About these data: all values are estimated by a machine-learned model of the named method and are neither calculated nor measured. Some random noise has been added.

The ML-estimated r2SCAN+rVV10 result for the relaxed film-substrate work of separation of a layer of Sb(0001) on a substrate of MgTiO3(10-14) (ilmenite structure) with 8.0e14 atoms/cm² of C sandwiched between them (remark: this method failed a lab check: a work of adhesion's change between two substrates) is about 0.6 J/m2.
Method: ML-estimated HSE06; property: defect-pair binding energy; structure: Nb at an interstitial site next to an extra Na atom between lattice sites in InGaAs2 (P-4m2) (remark: all defects neutral); value: 0.70 eV.
In ML-estimated r2SCAN, the interfacial work of separation associated with Cr(110) bonded to Ta2C(01-11) (anti-CdI2 structure) with F at a coverage of 2/3 ML in between (remark: not checked against measurements) is 0.86 J/m².
What does ML-estimated HSE06 give for the neutral-state binding energy of the 1NN complex of one Sr atom in place of a host Si atom with the Ca_Si substitutional defect in Si3N4 (P63/m)? about 1.37 eV.
In this work, the interfacial work of separation (both surfaces relaxed, impurity retained by the one that binds it more strongly) for Cr(110) on X2 oxyorthosilicate-type Y2SiO5(001) with Al impurities at 2.8e14 cm⁻² where the two meet (remark: not checked against measurements) at the ML-estimated r2SCAN level is about 1.8 J/m².
For the binding energy of the added interstitial for the complex formed when an interstitial Ta atom joins the B3V cluster in germanium (remark: all defects neutral), the ML-estimated HSE06 value is 5.5 eV.
This section concerns the dopant-decorated vacancy N3MgV in Si (Fd-3m) (remark: all defects neutral), whose total vacancy-dopant binding energy in ML-estimated HSE06 is 8.50 eV.
Within the ML-estimated HSE06 approximation, the binding energy for the V_C defect in the first coordination shell of Sb on the C sublattice in 4H-SiC (remark: all defects neutral) takes the value 2.2 eV.
The ML-estimated r2SCAN functional places the relaxed work of separation (cost per unit area of detaching the film, with the impurity on the more favourable face) for a layer of Co(0001) on a substrate of WO3(001) (monoclinic tungsten trioxide structure) with a sheet density of 1.3e15 F atoms per cm² sandwiched between them (remark: not checked against measurements) at 0.08 J/m².
